SrCO<sub>3</sub>(001) (Pnma)/Nb<sub>5</sub>N<sub>6</sub>(0001) (P6<sub>3</sub>/mcm) interface by ML-r²SCAN+rVV10 (remark: this method failed a lab check) → ideal work of separation 1.42 J/m²
ZrNb (space group P4/nmm, #129) by ML-r²SCAN → ω<sub>p</sub> 5.61 eV
C<sub>14</sub>H<sub>8</sub>N<sub>2</sub>O<sub>6</sub>U (space group P-1, #2) by ML-HSE06 → optical dielectric constant 3.16
Ag<sub>2</sub>BiAsS<sub>4</sub> (space group Imma, #74), Va<sub>S</sub> by ML-r²SCAN with HSE06 band edges (remark: further charges may be stable) → transition level ε(0/−1) measured from the VBM 0.51 eV
amorphous SiO<sub>2</sub>/HfO<sub>2</sub> stack with an oxide layer whose cations are 50% niobium and 50% tin by ML-r²SCAN (remark: a learned potential made the glass; this method failed a lab check; the HfO2 is largely crystalline) → threshold voltage shift -0.159 V
Sr<sub>2</sub>RuO<sub>4</sub> (distrontium ruthenate) (space group Fddd, #70), (111) face, from the bulk band edges by ML-r²SCAN → ionization energy 2.50 eV
Au<sub>2</sub>AgTe<sub>3</sub> (space group Cc, #9) by ML-r²SCAN+rVV10 → ω<sub>p</sub> 3.17 eV
Na<sub>3</sub>Mg<sub>2</sub>Hg<sub>4</sub>Au<sub>3</sub>O<sub>10</sub> (space group P-1, #2), neutral Va<sub>O</sub>, under oxygen-rich conditions by ML-r²SCAN → formation energy 1.60 eV
IrF<sub>3</sub>(10-14) (R-3c)/CdZnTe<sub>2</sub>(001) (P-4m2) [zincblende (100)] by ML-r²SCAN+rVV10 with HSE06 band edges → valence band lineup (IrF<sub>3</sub> measured from CdZnTe<sub>2</sub>) -0.33 eV
CsKGeS<sub>2</sub> (space group C2/m, #12), (11-1) face by ML-r²SCAN+rVV10 → ionization energy 3.31 eV
SrSc<sub>2</sub>SO<sub>7</sub> (space group P-6m2, #187) by ML-r²SCAN → mean κ<sub>lat</sub> at 300 K with no phonon–isotope scattering (r2SCAN phonon BTE) 3.9 W/mK
ZrTaS4 (space group P2/m) by ML-r²SCAN+D4 → E<sub>f</sub> -1.48 eV/atom
ordered Ba<sub>0.5</sub>Ca<sub>0.5</sub>MnIrO<sub>6</sub> (space group P-31c, #163) by ML-HSE06 → predicted bandgap energy 1.81 eV
ZnNiP<sub>2</sub>O<sub>7</sub> (space group P-1, #2) by ML-r²SCAN+U and HSE06 → optical dielectric constant 3.02
VGeTe<sub>3</sub> bilayer by ML-r²SCAN+rVV10 (remark: this method failed a lab check) → W<sub>sep</sub> 0.299 J/m²
Ag<sub>3</sub>Hg<sub>2</sub>Al<sub>3</sub>Te<sub>8</sub> (space group P-4, #81), (001) face by ML-r²SCAN+rVV10 → surface energy 0.37 J/m²
ordered CeBr<sub>2.5</sub>Cl<sub>0.5</sub> (space group I4<sub>1</sub>cd, #110) by ML-r²SCAN+U+rVV10 → predicted bandgap energy 1.88 eV
La<sub>24</sub>Te<sub>3</sub>As<sub>3</sub>C<sub>2</sub> (space group C2/m, #12) by ML-r²SCAN+rVV10 → E<sub>f</sub> -0.66 eV/atom
BaMgPdZn (space group I4/mmm, #139) by ML-r²SCAN → shear modulus 15.1 GPa
TmWC<sub>2</sub> (space group Pnma, #62), (010) face by ML-r²SCAN → WF 3.94 eV
a-(SiO<sub>2</sub>)<sub>0.734</sub>(B<sub>2</sub>O<sub>3</sub>)<sub>0.215</sub>(K<sub>2</sub>O)<sub>0.051</sub> by ML-r²SCAN (remark: a learned potential made the glass) → static relative permittivity ε<sub>r</sub> 4.20
LuSi/β-Ga<sub>2</sub>O<sub>3</sub>(100) stack by ML-r²SCAN with HSE06 band edges (remark: this method failed a lab check) → n-type barrier height 0.01 eV
Al<sub>3</sub>Ti/a-Al<sub>2</sub>O<sub>3</sub> by ML-r²SCAN (remark: a learned potential made the glass) → work of separation W<sub>sep</sub> without relaxation 1.53 J/m²
Th4AlGe (space group I422), (111) surface by ML-r²SCAN → surface energy 1.30 J/m²
P21/m MoTe2(001) on F-43m GaP(110), fit 2 by ML-r²SCAN+rVV10 with HSE06 band edges (remark: this method failed a lab check) → n-type barrier height 1.26 eV
BaMn<sub>2</sub>Bi<sub>2</sub> (space group P-3m1, #164), Ba<sub>i</sub>, defect formation energy minimized over growth conditions by ML-r²SCAN+rVV10 with HSE06 band edges (remark: further charges may be stable) → formation energy ΔE<sub>f</sub> with the Fermi level at the center of the bandgap 2.96 eV
Rb<sub>2</sub>WO<sub>4</sub> (rubidium tungstate) (space group Pnma, #62) by ML-r²SCAN → static dielectric constant 6.35
Sr<sub>2</sub>InTaO<sub>6</sub> (space group I4/m, #87), (001) face by ML-r²SCAN → surface energy 1.30 J/m²
N<sub>20</sub>H<sub>18</sub> (space group C2, #5) by ML-r²SCAN+rVV10 → electron effective mass m* 9.3 m₀
ordered Hf<sub>0.75</sub>Zr<sub>0.25</sub>S<sub>2</sub> (space group R-3m, #166), Nb<sub>Hf</sub> by ML-DD-RSH-CAM (remark: further charges may be stable) → transition level ε(+1/0) measured from the VBM 1.04 eV
Lu12Zn2Cu47P (space group Cmmm) by ML-r²SCAN → E<sub>f</sub> -0.24 eV/atom
Ti<sub>4</sub>ZnCuHg<sub>2</sub>Pd<sub>6</sub> (space group P-42m, #111) by ML-r²SCAN → K<sub>0</sub> 147 GPa